## Cs9MgBe2Al3As8 (P21)
ML-HSE results
predicted band gap: 1.9 eV

## Hg15Au3Se8S16 (R-3m)
ML-HSE results
predicted band gap: 0.0 eV

## Y2InN3 (C2/c)
ML-HSE results
predicted band gap: 2.5 eV

## AcOF (Ibam)
ML-HSE results
predicted band gap: 5.5 eV

## KCuCrSe3 (P21/m)
ML-HSE results
predicted band gap: 0.0 eV

## SrCaAl2F10 (P-1)
ML-HSE results
predicted band gap: 9.8 eV

## Ag3Zn2F7 (I4/mmm)
ML-HSE results
predicted band gap: 3.2 eV

## CsLi2BaBr5 (P4/mmm)
ML-HSE results
predicted band gap: 5.2 eV